# Surrogate-model predictions for materials that may not exist

Calculations on a film of TaIn on amorphous Al₂O₃ with ML-r²SCAN (remark: a learned potential made the glass; this method failed a lab check) yield an effective work function of 4.17 eV. Calculations on Ni9 Ru1 S8 Tl6 [No. 2] with ML-r²SCAN yield a plasma frequency of 1.35 eV. Calculations on Ca1 O8 Sc2 Si2 [No. 9] with ML-r²SCAN yield an electron effective mass of 11.9 m_e. Calculations on Ag1 In1 O6 Se2 [No. 62] with ML-HSE06 yield a predicted band gap of 4.29 eV. With ML-HSE06, we obtain for amorphous Se72Al28 oxide (remark: a learned potential made the glass) a predicted gap with tail states of 4.53 eV. Calculations on NbPt2 on BeTe(110) with ML-r²SCAN yield an interface energy of 1.18 J/m². Calculations on Cd1 O4 Rh2 [No. 227] with ML-HSE06 yield a predicted band gap of 2.72 eV. Calculations on SnZr on amorphous Al2O3 with ML-r²SCAN (remark: a learned potential made the glass) yield a unrelaxed work of separation of 1.02 J/m². Calculations on Fe1 N1 Pd1 Ti1 [No. 216] with ML-r²SCAN yield a predicted band gap of 0.00 eV. Calculations on MgV₂O₆(001) covered by YSi(001) with ML-r2SCAN+rVV10 (remark: this method failed a lab check) yield a work of separation of 1.57 J/m². Calculations on Ga4 S8 Y5 Zr10 [No. 166] with ML-r²SCAN yield a predicted band gap of 0.00 eV. Calculations on the GaP₀.₆₈₇₅As₀.₃₁₂₅/AlP₀.₄₃₇₅As₀.₅₆₂₅ interface (substrate: GaP(001)) with ML-HSE06 with spin–orbit coupling (remark: this method failed a lab check) yield a hole barrier from the first layer into the second of 0.42 eV.